Estimates, from a fitted model

entry: BaFeNiF7 | ML-estimated atomic volume | 13.25 Å³

entry: RbMn13 | ML-estimated atomic volume | 14.70 Å³

entry: Sr2YMnO6 | ML-estimated atomic volume | 13.14 Å³

entry: KMnCO3F | ML-estimated atomic volume | 13.52 Å³

entry: monoclinic Dy2Co0.6Fe0.4Si2 [C2/m, no. 12] | ML-estimated atomic volume | 19.04 Å³

entry: monoclinic GaFeP2H5NO9 [P21/c, no. 14] | ML-estimated atomic volume | 10.23 Å³

entry: Rb2PtC4O4 | ML-estimated atomic volume | 18.88 Å³

entry: NbNi2Si | ML-estimated atomic volume | 12.51 Å³

entry: Li0.4Na0.6RbCr2O7 | ML-estimated atomic volume | 16.40 Å³

entry: C7H8I6O2S | ML-estimated atomic volume | 19.01 Å³